Estimates, from a fitted model

For each compound: ML-estimated rigidity [GPa]; ML-estimated bulk modulus K [GPa]; ML-estimated volume per atom [Å³]; ML-estimated Debye temperature [kelvin]; ML-estimated enthalpy of formation from the elements [eV/atom]
CaFe(SiTe3)2 = 14.6, 32, 29.2, 180, -0.51
B2PtFe2 (No. 65) = 93, 240, 9.86, 420, -0.25
CuBaInSe3 = 21.2, 42, 26.7, 200, -1.17
Ce3Co4Al13 = 66, 100, 16.73, 430, -0.52
SrH4SO6 = 15.2, 41, 10.72, 340, -1.75
Sr7Er8Ba5S24 = 32.6, 57, 26.0, 270, -2.40
Br13Na3P2 = 5.1, 11, 31.2, 130, -0.84
MgAs (No. 61) = 31.4, 54, 21.7, 320, -0.59
Hf3AlC2 = 122, 170, 15.14, 450, -0.90
TlFeF3 = 28.4, 73, 14.77, 290, -2.23
Ti6PtGeC4 (No. 194) = 116, 190, 12.14, 570, -0.95
Ir0.97Rh0.03 = 216, 350, 14.14, 410, 0.02
Y11GeSe3O5 = 53, 100, 19.35, 340, -2.36
Eu2SrY2O7 = 66, 130, 14.48, 410, -3.64
NdTi2S = 46.2, 90, 19.56, 310, -1.10
Al2CaDy2O7 = 111, 190, 10.91, 600, -3.68
magnesium germanium arsenide (MgGeAs2) = 27.4, 63, 24.3, 300, -0.34
MgAs2ZnO7 = 45.4, 100, 11.91, 450, -1.89
CaTa6SiC4 = 133, 230, 13.80, 410, -0.62
Bi2SrAl2O7 (No. 139) = 34.4, 74, 15.35, 320, -2.49
MgV2C (No. 194) = 88, 150, 12.77, 590, -0.38
CaH4SeO6 = 16.9, 40, 10.94, 360, -1.48
Al0.9Ga0.1 = 31.2, 76, 16.87, 410, -0.05
Pd2C = 46.3, 170, 12.29, 270, 0.10
RhC3 = 79, 170, 10.46, 510, 0.44
Si2O = 45.0, 66, 16.45, 530, -1.06
Mn2.43Fe0.47Ca0.0456Pb0.0744Al1.98Si3O12 (No. 230) = 96, 170, 9.89, 710, -2.91
Ti2BS = 110, 160, 13.09, 650, -1.25
Ni2PdH2O5 = 63, 130, 8.68, 480, -1.03
K5Mn2F13 = 13.2, 28, 14.98, 280, -2.90
NbC0.3856Ge0.5784 = 99, 200, 14.58, 420, -0.58
NiIn2O4 = 60, 180, 12.01, 410, -1.71